CsMnF4 (P2/c), at 300 K; ML-r2SCAN+U; κ_lat (grain size 100 nm): 0.98 W/m·K
Au6 Cs4 S5 (P31m, trigonal), at T = 300 K; ML-r2SCAN+rVV10; κ_lat (grain size 100 nm): 0.390 W/m·K